Rough figures, taken from calculations and perturbed at random.

Evaluating the ΔSBH for electrons for the In dopant occupying Si site 1 in layer 3 of an amorphous Ti$_{0.50}$(Si,Ge)0.50 contact to Si$_{0.5}$Ge$_{0.5}$ (3 Ge and 1 Si nearest neighbors, sample 4) with approximate r²SCAN (VASP, relaxed, force limit: 0.01, spin orbit: False) gives about 0.2 eV.
Method: approximate HSE06 + SOC; property: ΔSBH for electrons; structure: Se for Ge in plane 4 (site 5, with 2 Ge and 2 Si as neighbours) at a contact of amorphous Ti0.50(Si,Ge)0.50 on Si0.5Ge0.5, wide sample 4; value: -0.21 eV.
Based on approximate HSE06 + SOC, the ΔSBH for electrons for P_Si at the a-Ti$_{0.50}$Si$_{0.50}$/Si contact (plane 4, site 1, 4 Si neighbours, sample 3) is estimated at about -0.42 eV.
Evaluating the ΔSBH for electrons for In for Si in plane 3 (site 4, with 4 Si as neighbours) at a contact of amorphous Ti0.33Si0.67 on Si, sample 2 with approximate r²SCAN (VASP, unrelaxed, k points: 4, spin orbit: False) gives 0.49 eV.
According to approximate HSE06 + SOC, the ΔSBH for electrons for P_Si at the a-Co$_{0.50}$Si$_{0.50}$/Si contact (plane 3, site 3, 4 Si neighbours, sample 2) equals about -0.82 eV.
The table lists the approximate r²SCAN (Ansatz, on VASP's structure) ΔSBH for electrons for P substituting for Si in atomic layer 1 of the interface between amorphous Ni$_{0.50}$Si$_{0.50}$ and Si (site 4, coordinated by 1 Ni and 4 Si, sample 3) as -0.38 eV.
The approximate r²SCAN (VASP, relaxed, spin orbit: False) number for the ΔSBH for electrons of In for Si in plane 3 (site 2, with 2 Ge and 2 Si as neighbours) at a contact of amorphous Ti0.50(Si,Ge)0.50 on Si0.5Ge0.5, sample 9 is about 0.7 eV.
The approximate r²SCAN (VASP, relaxed) result for the ΔSBH for electrons of the Se dopant occupying Si site 2 in layer 4 of an amorphous Ti$_{0.50}$(Si,Ge)0.50 contact to Si$_{0.5}$Ge$_{0.5}$ (2 Ge and 2 Si nearest neighbors, sample 13) is about -0.8 eV.
Within the approximate HSE06 + SOC approximation, the ΔSBH for electrons for Sb for Si in plane 1 (site 3, with 4 Co and 2 Si as neighbours) at a contact of amorphous Co0.50Si0.50 on Si, sample 2 takes the value about -0.25 eV.
Checked the approximate r²SCAN (VASP, relaxed, force limit: 0.01) ΔSBH for electrons for the amorphous Ti$_{0.50}$(Si,Ge)0.50 contact to Si$_{0.5}$Ge$_{0.5}$ with Ge replaced by Ga at film site 11 (neighbouring atoms 5 Ti, 2 Ge and 1 Si, sample 11) and got 0.0 eV.
In the case of P for Si in plane 1 (site 3, with 4 Ti and 2 Si as neighbours) at a contact of amorphous Ti0.50(Si,Ge)0.50 on Si0.5Ge0.5, sample 6, the ΔSBH for electrons from approximate r²SCAN (VASP, unrelaxed, k points: 2) is -0.15 eV.
The approximate r²SCAN (VASP, relaxed, k points: 4, spin orbit: False) result for the ΔSBH for electrons of Sn for Si in plane 1 (site 1, with 2 Ti and 5 Si as neighbours) at a contact of amorphous Ti0.62Si0.38 on Si, sample 2 is 0.0 eV.
